Estimates from a network trained on simulations for materials that may not exist (not simulated directly)

formula  space group  functional  refractive index at long wavelengths
K2LuAsSe2S7  Imm2  ML-r2SCAN+rVV10 shifted to the HSE06 gap  2.3
Ba2YGa3Te6S2  P4mm  ML-r2SCAN+rVV10 shifted to the HSE06 gap  2.7
monoclinic N₄OReTl  C2/m  ML-r2SCAN+rVV10 shifted to the HSE06 gap  2.4
CsFeMoO5  P3121  ML-r2SCAN shifted to the HSE06 gap  1.8
monoclinic Ba₄BeCaS₁₂U₂  P2₁/c  ML-r2SCAN+rVV10 shifted to the HSE06 gap  2.5
rhombohedral ordered MgSe₀.₇₅S₀.₂₅  R3m  ML-r2SCAN shifted to the HSE06 gap  2.1
trigonal Cl₆CoMgSn  P312  ML-r2SCAN+U shifted to the HSE06 gap  1.9
triclinic AsCsCuO₄  P-1  ML-r2SCAN shifted to the HSE06 gap  1.7
orthorhombic vanadium tetrafluoride (VF₄)  Fdd2  ML-r2SCAN shifted to the HSE06 gap  1.6
monoclinic CdNa₂S₁₀SnTe₃V₂  Cm  ML-r2SCAN+rVV10 shifted to the HSE06 gap  2.8
Fr4CrAgO4  P-1  ML-r2SCAN+rVV10 shifted to the HSE06 gap  2.0
monoclinic Ca₂CuF₁₄Mo₂  C2/c  ML-r2SCAN+U shifted to the HSE06 gap  1.55
orthorhombic F₇SiYb  I222  ML-r2SCAN shifted to the HSE06 gap  1.37
triclinic C₁₂H₁₄I₂O₇Ba  P-1  ML-r2SCAN+rVV10 shifted to the HSE06 gap  1.7
orthorhombic lithium disilicate (Li₂Si₂O₅)  Ccc2  ML-r2SCAN shifted to the HSE06 gap  1.53
orthorhombic ordered Sr₀.₇₅Ca₀.₂₅Po  Cmmm  ML-r2SCAN shifted to the HSE06 gap with spin–orbit coupling  2.6
orthorhombic Ge₂S₇Sb₂  Fdd2  ML-r2SCAN+rVV10 shifted to the HSE06 gap  2.6
triclinic C₁₂H₃₄Cl₂N₂O₂  P-1  ML-r2SCAN+rVV10 shifted to the HSE06 gap  1.58
triclinic FeK₃Po₃  P-1  ML-r2SCAN+rVV10 shifted to the HSE06 gap  2.5
C9H13AsO4  P21  ML-r2SCAN+rVV10 shifted to the HSE06 gap  1.7
Ge30MoCrO32  P4/mmm  ML-r2SCAN+U shifted to the HSE06 gap  2.3
tetragonal La₂MgO₄  I4/mmm  ML-r2SCAN shifted to the HSE06 gap  2.0
triclinic Ga₂HfLa₃NbO₁₁  P-1  ML-r2SCAN shifted to the HSE06 gap  2.2
trigonal CoO₂Sr₂Te₂Zn  P3m1  ML-r2SCAN shifted to the HSE06 gap  2.3